Output of a DFT surrogate for known or invented materials (not simulated directly):

Calculations on V2Pt4Au3 (C2/m) with ML-r2SCAN yield an electronic DOS at the Fermi energy of 0.63 per eV per atom.
Calculations on the interface of In0.5Ga0.5As0.9375Sb0.0625 with InP, coherently strained to (001)-oriented InP with ML-HSE06 with spin–orbit coupling yield an estimated E_g(InP) of 1.4 eV.